Formula; Space group; System; Method; Remark; Result
Zn₅Mg₁₅Si₈Sb₆N₁₈; P1̄; -; ML-r²SCAN; -; ε(0) 15.1
RuIrBa₄O₁₀; R3̄m; (101̄0) facet; ML-RPBE; -; DFT-RPBE adsorption energy E_ads of O 2.37 eV
SnNpF6; Fm-3m; -; ML-r2SCAN+U; -; ΔEf -3.30 eV per atom
MgS0.4375Te0.5625/CdS on ZnTe(001); -; -; ML-HSE06 with spin–orbit coupling; this method failed a lab check; valence band lineup (MgS₀.₄₃₇₅Te₀.₅₆₂₅ measured from CdS) 0.52 eV
body-centered cubic Ta; -; dilute limit of Sc doping; ML-r²SCAN; -; E_sol relative to the pure solute element 0.85 eV
ZrBr2; P-1; (100) surface; ML-r2SCAN+rVV10; -; ionisation energy 4.40 eV
CuCd₂₈Mn₇Gd₃O₄₁; P3m1; at 300 K; ML-r2SCAN+U; -; lattice contribution to thermal conductivity in the isotopically pure limit 4.6 W/m-K
Mo₂RbBr₆Cl₄; Pmc2₁; -; ML-HSE; -; predicted bandgap energy 0.47 eV